Properties predicted by machine learning for real and hypothetical materials

We ran ML-r2SCAN on a Nb3Pt/a-Al2O3 stack (remark: a learned potential made the glass; this method failed a lab check) and found that its effective metal work function is 4.0 eV. When a Cu3Ca/a-HfO2 stack is calculated with ML-r2SCAN (remark: a learned potential made the glass; this method failed a lab check), the effective metal work function is 3.4 eV. When Cr3Nb on amorphous HfSiO4 is calculated with ML-r2SCAN (remark: a learned potential made the glass; this method failed a lab check), the effective metal work function is 4.1 eV. When crystalline MgN on amorphous SiO2 is calculated with ML-r2SCAN (remark: a learned potential made the glass; this method failed a lab check), the effective metal work function is 3.4 eV. We ran ML-r2SCAN on an Os3Sr/a-HfO2 stack, with 2 O/nm² at the interface (remark: a learned potential made the glass; this method failed a lab check) and found that its effective metal work function is 3.5 eV. We ran ML-r2SCAN on AuZr on amorphous SiO2 (remark: a learned potential made the glass; this method failed a lab check) and found that its effective metal work function is 3.9 eV. When a MoZr/a-ZrO2 stack, with 4.5 O/nm² at the interface is calculated with ML-r2SCAN (remark: a learned potential made the glass; this method failed a lab check), the effective metal work function is 3.7 eV. We ran ML-r2SCAN on an Ag3Ta/a-HfO2 stack (remark: a learned potential made the glass; this method failed a lab check) and found that its effective metal work function is 3.9 eV. When an AgZr/a-SiO2 stack is calculated with ML-r2SCAN (remark: a learned potential made the glass; this method failed a lab check), the effective metal work function is 3.8 eV. When a Sn/a-ZrO2 stack, with 7 O/nm² at the interface is calculated with ML-r2SCAN (remark: a learned potential made the glass; this method failed a lab check), the effective metal work function is 4.7 eV. We ran ML-r2SCAN on In3Pb on amorphous ZrO2 (remark: a learned potential made the glass; this method failed a lab check) and found that its effective metal work function is 4.0 eV. We ran ML-r2SCAN on an Y3Nb/a-SiO2 stack (remark: a learned potential made the glass; this method failed a lab check) and found that its effective metal work function is 3.2 eV. We ran ML-r2SCAN on Fe3Ni on amorphous ZrO2 (remark: a learned potential made the glass; this method failed a lab check) and found that its effective metal work function is 4.3 eV. When an AlPd/a-ZrO2 stack, with 4.5 O/nm² at the interface is calculated with ML-r2SCAN (remark: a learned potential made the glass; this method failed a lab check), the effective metal work function is 4.0 eV. When a PbPd/a-HfO2 stack is calculated with ML-r2SCAN (remark: a learned potential made the glass; this method failed a lab check), the effective metal work function is 4.3 eV. When a crystalline AgZr/a-HfSiO4 stack is calculated with ML-r2SCAN (remark: a learned potential made the glass; this method failed a lab check), the effective metal work function is 3.9 eV. We ran ML-r2SCAN on a Re3Pt/a-SiO2 stack (remark: a learned potential made the glass; this method failed a lab check) and found that its effective metal work function is 4.6 eV. When PtZr on amorphous Al2O3 with 4.5 O/nm² between them is calculated with ML-r2SCAN (remark: a learned potential made the glass; this method failed a lab check), the effective metal work function is 4.1 eV. When a Mg3Cu/a-HfO2 stack is calculated with ML-r2SCAN (remark: a learned potential made the glass; this method failed a lab check), the effective metal work function is 3.3 eV. When a crystalline W3HfC4/a-ZrO2 stack is calculated with ML-r2SCAN (remark: a learned potential made the glass; this method failed a lab check), the effective metal work function is 4.0 eV. When a crystalline CrNbN2/a-Al2O3 stack, with 2 O/nm² at the interface is calculated with ML-r2SCAN (remark: a learned potential made the glass; this method failed a lab check), the effective metal work function is 4.6 eV. When Rh3Hf on amorphous Al2O3 is calculated with ML-r2SCAN (remark: a learned potential made the glass; this method failed a lab check), the effective metal work function is 4.5 eV. When a Pb3Ta/a-SiO2 stack is calculated with ML-r2SCAN (remark: a learned potential made the glass; this method failed a lab check), the effective metal work function is 4.0 eV. We ran ML-r2SCAN on a crystalline HfC/a-HfSiO4 stack (remark: a learned potential made the glass; this method failed a lab check) and found that its effective metal work function is 4.7 eV.